Estimated by a model fitted to DFT

At the ML-estimated HSE level, the Mo-In pair ($\mathrm{Mo_{Hf}}$–$\mathrm{In_{Hf}}$) in monoclinic HfO$_2$ [P2$_1$/c] (remark: shallow levels aren't counted) shows a (0/1-) level relative to the valence band maximum of 3.5 eV.